# Approximate values from a learned model for materials that may not exist (not first-principles results)

Formula & Symmetry & Case & Method & Remark & Result \\
\hline
Na$_{2}$HgO$_{2}$ & I4/mmm & - & ML-HSE06 & - & electronic permittivity 3.20 \\
Ca$_{2}$O(SO$_{4}$) & C2/m & - & ML-HSE06 & - & electronic permittivity 2.53 \\
Ca–Y glass (76 at.% Ca and 24 at.% Y) & - & - & ML-r2SCAN & a learned potential made the glass & formation energy 0.10 eV/atom \\
(21$\bar{3}$4)-oriented La$_{3}$GaO$_{6}$ surface & R$\bar{3}$ & - & ML-r2SCAN & - & ionization potential 4.29 eV \\
Ba$_{3}$Sr$_{2}$Ca$_{6}$As$_{8}$ & C2 & evaluated at temperature T = 300 K & ML-r2SCAN+rVV10 & - & isotopically pure lattice thermal conductivity 1.22 W/(m K) \\
TiN(001)–rhombohedral trifluoride-structured AlF$_{3}$(11$\bar{2}$0) interface & - & - & ML-r2SCAN+rVV10 with HSE06 band edges & - & electron barrier 1.51 eV \\
CuAu6Ga2 & P42/mnm & (301) surface & an ML model of the study of adsorption in HSE06 (starting from r2SCAN's structures) & - & adsorption energy of S by HSE06 -0.49 eV \\
(111)-oriented Zr$_{4}$Rh$_{2}$As surface & Fd$\bar{3}$m & - & ML-r2SCAN & - & adsorption energy of H2O by r2SCAN -1.08 eV \\
KAlF$_{4}$ (potassium tetrafluoroaluminate) & P2$_{1}$/m & - & ML-r2SCAN & - & electronic permittivity by r2SCAN 1.90 \\
AlZn$_{3}$ & Pnma & - & ML-r2SCAN, quasi-harmonic to first order & - & mean linear thermal expansion at 300 K by r2SCAN 22.7 10⁻⁶/K \\
YIrPdP2 & I-4m2 & - & ML-r2SCAN & - & plasma frequency 3.90 eV \\
Sr$_{3}$GeS$_{4}$ & Pmm2 & - & ML-r2SCAN+rVV10 & without LO-TO splitting & highest zone-center phonon frequency 265 cm⁻¹ \\
Zr10Sc2Bi6N9 & Pm & - & ML-r2SCAN & - & shear modulus 33.2 GPa \\
SrPb$_{2}$NdGaTi$_{3}$O$_{12}$ & P2$_{1}$ & nickel-for-titanium substitution (Ni$_{Ti}$) & an ML model of the study of a defect (r2SCAN, against HSE06's band edges, with one trapped carrier's self-interaction removed) & further charges may be stable & defect's formation energy in mid-gap, under the growth that favours it 0.01 eV \\
Cs$_{3}$InBi$_{2}$ & Ibam & - & ML-HSE06 & - & predicted band gap 0.59 eV \\
(10$\bar{2}$)-oriented Sr$_{2}$ZnCoO$_{4}$ surface & P2$_{1}$/c & - & ML-r2SCAN+rVV10 & - & surface energy 1.06 J/m² \\